amorphous Sr39Al38Si23 oxide by ML-r2SCAN (remark: a learned potential made the glass) => dielectric constant κ (static) 9.2
glassy Si0.54Ba0.26B0.2O1.193N0.298 by ML-r2SCAN (remark: a learned potential made the glass) => dielectric constant κ (static) 8.1
glassy Ga20Ge41Se39 by ML-r2SCAN (remark: a learned potential made the glass) => dielectric constant κ (static) 18.1
glassy Fe19As12Sb11Se58 by ML-r2SCAN (remark: a learned potential made the glass) => dielectric constant κ (static) 16.4
glassy Lu0.76B0.24O0.797N0.468 by ML-r2SCAN (remark: a learned potential made the glass) => dielectric constant κ (static) 15.5
glassy (SiO2)0.611(P2O5)0.229(Al2O3)0.16 by ML-r2SCAN (remark: a learned potential made the glass) => dielectric constant κ (static) 4.28
glassy (B2O3)0.34(TiO2)0.582(Ga2O3)0.078 by ML-r2SCAN (remark: a learned potential made the glass) => dielectric constant κ (static) 11.4
glassy (GeO2)0.969(P2O5)0.031 by ML-r2SCAN (remark: a learned potential made the glass) => dielectric constant κ (static) 5.58
amorphous Al63Hf25Si12 oxynitride with 45% N by ML-r2SCAN (remark: a learned potential made the glass) => dielectric constant κ (static) 12.5
glassy Ti0.55Al0.45O0.762N0.676 by ML-r2SCAN (remark: a learned potential made the glass) => dielectric constant κ (static) 21.9
glassy (GeO2)0.81(SiO2)0.12(TeO2)0.07 by ML-r2SCAN (remark: a learned potential made the glass) => dielectric constant κ (static) 5.85
glassy Si0.92Zr0.08O0.959N0.694 by ML-r2SCAN (remark: a learned potential made the glass) => dielectric constant κ (static) 6.72
glassy (ZnO)0.46(GeO2)0.26(TeO2)0.2(SiO2)0.08 by ML-r2SCAN (remark: a learned potential made the glass) => dielectric constant κ (static) 11.3
glassy As13Te45Se42 by ML-r2SCAN (remark: a learned potential made the glass) => dielectric constant κ (static) 22.9
amorphous As10Si3Se63S24 by ML-r2SCAN (remark: a learned potential made the glass) => dielectric constant κ (static) 7.33
glassy (MgO)0.8(WO3)0.12(SnO2)0.08 by ML-r2SCAN (remark: a learned potential made the glass) => dielectric constant κ (static) 12.1
amorphous Ge17Se77S6 by ML-r2SCAN (remark: a learned potential made the glass) => dielectric constant κ (static) 7.6
glassy (La2O3)0.398(SiO2)0.438(P2O5)0.164 by ML-r2SCAN (remark: a learned potential made the glass) => dielectric constant κ (static) 13.7
glassy (ZnO)0.54(SnO2)0.31(Ga2O3)0.121(In2O3)0.029 by ML-r2SCAN (remark: a learned potential made the glass) => dielectric constant κ (static) 13.9
glassy (Nb2O5)0.89(Al2O3)0.11 by ML-r2SCAN (remark: a learned potential made the glass) => dielectric constant κ (static) 20.8
glassy (ZnO)0.491(HfO2)0.366(Al2O3)0.143 by ML-r2SCAN (remark: a learned potential made the glass) => dielectric constant κ (static) 14.2
glassy Ge8As22Se70 by ML-r2SCAN (remark: a learned potential made the glass) => dielectric constant κ (static) 9.4
glassy Sn21Ge32Si47 by ML-r2SCAN (remark: a learned potential made the glass) => dielectric constant κ (static) 21.2
glassy Ge21Si45S34 by ML-r2SCAN (remark: a learned potential made the glass) => dielectric constant κ (static) 11.6
glassy (TeO2)0.621(ZnO)0.249(Y2O3)0.102(Na2O)0.028 by ML-r2SCAN (remark: a learned potential made the glass) => dielectric constant κ (static) 16.4
glassy (La2O3)0.544(Nb2O5)0.211(HfO2)0.246 by ML-r2SCAN (remark: a learned potential made the glass) => dielectric constant κ (static) 23.9
glassy (Ta2O5)0.43(La2O3)0.237(SiO2)0.246(Y2O3)0.088 by ML-r2SCAN (remark: a learned potential made the glass) => dielectric constant κ (static) 17.6
amorphous Si60B15La13Ca12 oxide by ML-r2SCAN (remark: a learned potential made the glass) => dielectric constant κ (static) 7.16
glassy Ge29Se71 by ML-r2SCAN (remark: a learned potential made the glass) => dielectric constant κ (static) 7.7
glassy As30B10Se60 (at.%) by ML-r2SCAN (remark: a learned potential made the glass) => dielectric constant κ (static) 9.9
glassy B0.71Si0.29O1.217N0.285 by ML-r2SCAN (remark: a learned potential made the glass) => dielectric constant κ (static) 3.95
glassy (Ta2O5)0.195(HfO2)0.349(SiO2)0.309(La2O3)0.148 by ML-r2SCAN (remark: a learned potential made the glass) => dielectric constant κ (static) 15.5